formula & symmetry & functional & remark & result \\
\hline
amorphous SiO$_2$/HfO$_2$ interface modified by an oxide layer of 75 at.% Tc and 25 at.% Lu on a cation basis & - & ML-DFT-r2SCAN & a learned potential made the glass; this method failed a lab check; the HfO2 is largely crystalline & V$_{th}$ shift -0.190 V \\
Cs$_6$NpNb$_3$I$_9$Br$_{12}$ & P2$_1$/c & ML-r2SCAN and r2SCAN+rVV10 & - & static relative permittivity 7.0 \\